Sr4CaAg (P4/mmm), (210) surface by ML-r2SCAN meta-GGA -> work function 2.68 eV
FeRh6Cu(113) slab (P4/mmm) by ML-r2SCAN meta-GGA -> work function 4.85 eV